# ML estimates for known or invented materials

The (010) surface of RuWO5 [Cc] was studied in ML-r2SCAN, where its work function equals 6.29 eV. Within ML-r²SCAN+rVV10, SiO2–GeO2–B2O3 glass (58.1 mol% SiO2, 34.4 mol% GeO2, 7.5 mol% B2O3) (remark: a learned potential made the glass) is found to have a Young's modulus of 51.8 GPa. Pm-3m NiAl(110) on I-43m Li3NbO4(110) was studied in ML-r²SCAN+rVV10 with HSE06 band edges (remark: this method failed a lab check), where its electron barrier equals 1.38 eV. The (01-18) surface of SrCaIrSi [R3m] was studied in ML-r2SCAN, where its surface energy equals 0.72 J/m2. Within ML-r2SCAN, Y2As2In [P4/mbm, tetragonal] is found to have a phonon-limited resistivity at 300 K of 63 μΩ cm. Within ML-r²SCAN+U, NbMoO5 [Cm, monoclinic] is found to have an energy of formation of -2.40 eV/atom. The (010) face of Ir2Pt3P10 [Pc, monoclinic] (from the bulk band edges) was studied in ML-r2SCAN, where its ionization energy equals 5.58 eV. the InxGa1−xAs (x = 0.875)–In0.25Al0.4375Ga0.3125Sb heterointerface on AlAs0.25Sb0.75(110) was studied in ML-HSE06+SOC (remark: this method failed a lab check), where its electron barrier from the first layer into the second equals 1.15 eV.